Machine-learning estimates, not calculations

We ran estimated r²SCAN+rVV10 on the scheelite-structured hafnium germanate (112)/nickel (111) interface (remark: this method failed a lab check: a work of adhesion's change between two substrates) and found that its work of separation (WoS) is 2 J/m^2.
We ran estimated r²SCAN+rVV10 on F-43m GaP(111)B on P63/mmc Li3As(10-10) and found that its work of interfacial separation is 1.1 J/m^2.
When monoclinic bismuth oxide (10-1) covered by tetragonal Pt3Ge (112) is calculated with estimated r²SCAN+rVV10 (remark: this method failed a lab check: work of separation), the work of interfacial separation is 0.7 J/m^2.
When fcc gold (100) covered by cubic Co2MnSi (111) is calculated with estimated r²SCAN+rVV10, the work of interfacial separation is 3.1 J/m^2.